Estimates, from a fitted model

Each compound, then its ML-estimated C_11 [GPa]
Fe₀.₁₄Ni₀.₈₆: 247
Eu₀.₉Mg₀.₁: 22.5
Hf₀.₂Ti₀.₈S₂: 137
Na₆EuTe₄: 41.9
KCsCl₂: 37.9
O₀.₉₇N₀.₀₃: 16.5
Zn2Ta2O7: 226
Hf₅Sn₂.₈₅Si₀.₁₅: 206
Sr6Li2Mn2Ru2O17: 194
NiB₂: 377
cubic Sn(WO₄)₂ (space group P2₁3, cubic): 128
Ta₃.₉₁Ge₀.₀₉: 275
PbMg₀.₇Nb₀.₃O₃: 174
K3Be2Br3Cl4: 30.7
TlHBr2: 22.0
Fe0.38Ni0.62: 237
Mn₂.₄₃Fe₀.₄₇Ca₀.₁₂Al₁.₈₈₁Ga₀.₀₉₉Si₃O₁₂: 305
La2Zn3Sn (space group Fd-3m): 112
NaLu₂Ru₂BrO₁₀: 164
YbFePd: 135
NbNiV: 282
Ce3Ta2B2Si2: 178
CsNiSbCl₈: 25.4
Sb₀.₄₉Sn₀.₅₁: 117
K₂Lu₃V₃As₂O₁₆: 156
Fe₀.₄₈Ni₀.₅₂: 261
Ta₀.₉₅W₀.₀₅: 282
PrIr9Sn4: 301
TaRh₂: 374
V0.01Cr0.99: 355
InMo₅C₂: 384
tetragonal LaNi₂B₂ (space group I4/mmm, tetragonal): 230